Crystal  Space group  Method  Work function [eV]
GaSrO(100) surface  P4/nmm  ML-r2SCAN+rVV10  2.54